# Surrogate-model predictions for known or invented materials (not calculations)

crystal, space group, system, theory, thermal-conductivity-weighted median phonon lifetime [ps]
Li4Cu(BO3)2, Pnnm, at 300 K, ML-r2SCAN meta-GGA, 7.7